Learned estimates of DFT results for real and hypothetical materials (not first-principles results).

compound & symmetry & system & theory & remark & (−/0) thermodynamic transition level above the valence band edge [eV] \\
\hline
Zn2SnSe4 & I-4 & Li on Zn's site & ML-r2SCAN+rVV10 with HSE06 band edges & further charges may be stable & 0.1 \\
GaAl3N4 & Pm & C on N's site & ML-r2SCAN with HSE06 band edges & further charges may be stable & 1.6 \\
BaGaF5 & P2_12_12_1, #19 & Mg dopant on a Ga site & ML-hybrid DFT (HSE06) & further charges may be stable & 1.7 \\
SrZnB2O5 & P2_1/c, #14 & O vacancy defect & ML-r2SCAN with HSE06 band edges & further charges may be stable & 5.5 \\
CuCd2InS4 & I-42m, #121 & Pd dopant on a Cd site & ML-hybrid DFT (HSE06) & further charges may be stable & 1.0 \\
BaSrS2 & Pnma, #62 & Li dopant on a Sr site & ML-r2SCAN with HSE06 band edges & further charges may be stable & 0.7 \\
BaCuScS3 & Cmcm, #63 & Sr dopant on a Ba site & ML-r2SCAN with HSE06 band edges & further charges may be stable & 2.0 \\
Tb3CuSnS7 & P6_3, #173 & Al dopant on a Sn site & ML-hybrid DFT (HSE06) & further charges may be stable; 4f levels left out & 0.2 \\